Zn4Ni3Pd4 (Immm, no. 71) was studied in ML-r2SCAN, where its interband ε2 (0.75 eV) equals 52.
Within ML-r2SCAN, AgCr2Sc3 (P4/mmm, no. 123) is found to have an interband ε2 (0.75 eV) of 31.4.
Ni4Rh3Cu (I4/mmm) was studied in ML-r2SCAN, where its interband ε2 (0.75 eV) equals 89.
W4Ga4Al9La2 (Cmmm, no. 65) was studied in ML-r2SCAN, where its interband ε2 (0.75 eV) equals 34.4.
V10GaSn5 (I422) was studied in ML-r2SCAN, where its interband ε2 (0.75 eV) equals 34.0.
AuPd3AlY (P4/mmm, no. 123) was studied in ML-r2SCAN, where its interband ε2 (0.75 eV) equals 30.0.
Within ML-r2SCAN+rVV10, Bi2IrSc (I-42d, no. 122) is found to have an interband ε2 (0.75 eV) of 36.8.
Within ML-r2SCAN, Fe6ZnP4 (P-6m2, no. 187) is found to have an interband ε2 (0.75 eV) of 45.8.
Within ML-r2SCAN, Zn2CoRu (P4mm, no. 99) is found to have an interband ε2 (0.75 eV) of 33.5.
BaSrAgZn (R3m) was studied in ML-r2SCAN+rVV10, where its interband ε2 (0.75 eV) equals 38.3.
BiAgO3 (Pn-3, no. 201) was studied in ML-r2SCAN, where its interband ε2 (0.75 eV) equals 12.3.
Within ML-r2SCAN, PtSi6 (Im-3m, no. 229) is found to have an interband ε2 (0.75 eV) of 14.5.
Within ML-r2SCAN, Al2NdGe2 (P-3m1, no. 164) is found to have an interband ε2 (0.75 eV) of 12.3.
Cu2Mg2SrGe2 (R-3m, no. 166) was studied in ML-r2SCAN, where its interband ε2 (0.75 eV) equals 3.61.
Within ML-r2SCAN, Ru3RhV12 (P4/mmm, no. 123) is found to have an interband ε2 (0.75 eV) of 67.
Within ML-r2SCAN, Ti4GeO3 (P6_3/mmc, no. 194) is found to have an interband ε2 (0.75 eV) of 64.